Estimated by a model fitted to DFT

I41/a BaMoO4(112) on Cmc21 Bi2GeO5(100) by ML-r2SCAN+rVV10 → work of separation W_sep 1 J m-2
hexagonal Hf2S(0001)/tetragonal Hf2Si(211) interface by ML-r2SCAN+rVV10 → work of separation W_sep 3.67 J m-2
P4/mmm TiAlN2(001) [rock salt (100)] on I4/mcm Zr2Si(001) by ML-r2SCAN+rVV10 → work of separation W_sep 3.35 J m-2
fcc Au(111)/hexagonal Ta2GaC(0001) interface by ML-r2SCAN+rVV10 → work of separation W_sep 4.16 J m-2
cubic FeRh(100)/cubic AgSbF6(100) interface by ML-r2SCAN+rVV10 (remark: this method failed a lab check: work of separation) → work of separation W_sep 2.66 J m-2
fcc Al(100)/trigonal BaZnO2(10-10) interface by ML-r2SCAN+rVV10 (remark: this method failed a lab check: work of separation) → work of separation W_sep 1.68 J m-2
I41/a SrWO4(112) on Pnma YF3(101) by ML-r2SCAN+rVV10 → work of separation W_sep 1.18 J m-2
trigonal SnS2(0001)/hexagonal Sr3GaN3(0001) interface by ML-r2SCAN+rVV10 → work of separation W_sep 0.59 J m-2
B2 YAg(100)/trigonal Mg3Nb6O11(11-20) interface by ML-r2SCAN+rVV10 (remark: this method failed a lab check: work of separation) → work of separation W_sep 2.73 J m-2
Pm-3m Ti3InN(100) on Fm-3m SnF3(100) by ML-r2SCAN+rVV10 (remark: this method failed a lab check: work of separation) → work of separation W_sep 3.24 J m-2
P63/mmc Nd(0001) on Pm-3m ZrRh3(110) by ML-r2SCAN+rVV10 → work of separation W_sep 3.92 J m-2
I41/amd WB(001) on P6/mmm SrPd5(10-10) by ML-r2SCAN+rVV10 → work of separation W_sep 3.72 J m-2
AlB2-type YSi2(11-20)/tetragonal CuGaSe2(101) interface by ML-r2SCAN+rVV10 (remark: this method failed a lab check: work of separation) → work of separation W_sep 0.94 J m-2
cubic YPt3(100)/tetragonal FePt(001) interface by ML-r2SCAN+rVV10 → work of separation W_sep 4.73 J m-2
I4/mcm Mo5Ge3(110) on P2/c MgWO4(010) by ML-r2SCAN+rVV10 (remark: this method failed a lab check: work of separation) → work of separation W_sep 0.98 J m-2
P2/c MgWO4(110) on R-3 CaMgC2O6(10-14) by ML-r2SCAN+rVV10 → work of separation W_sep 1.16 J m-2